Estimates, from a fitted model

For each compound: ML-estimated band gap [electronvolts]; ML-estimated thermal conductivity [W/m·K]; ML-estimated Debye temperature [K]; ML-estimated volume per atom V₀ [Å³ per atom]
O₇Sr₂TiZn₃ 3.54, 1.46, 414, 12.88
BrCo₆PS₅ 0.78, 3.65, 318, 15.59
HgKScSe₄Tl 1.74, 0.497, 155, 27.6
ordered GeS₀.₇₅Se₀.₂₅ (R3m, #160) 1.37, 1.16, 255, 21.2
Hf₁.₉₈Sn₀.₀₂ZrN₄ 1.61, 4.00, 500, 10.99
CsRbSe₃Sn 2.20, 0.54, 124, 37.9
InGa₀.₆Al₀.₄CuS₃.₅ 1.97, 1.67, 293, 20.9
ZnO₀.₆Se₀.₄ 2.30, 6.8, 336, 15.81
CdLi1.96K0.04SO4 4.74, 1.76, 362, 12.28
HNa₃O 3.77, 3.24, 441, 15.16
AgCs₂Sb (C222₁, #20) 1.30, 0.61, 109, 41.0
Cr₂HfO₈ (Pnma, #62) 2.18, 3.61, 347, 14.38
BaH₄O₈Sb₂ 3.82, 1.62, 333, 11.42
Ba2V4(TeBr6)3 1.58, 0.459, 132, 32.1
Cu0.5Cs0.5Cl 4.34, 0.389, 155, 28.9
Pnma BiAs2N3SCl10 2.80, 0.68, 153, 26.2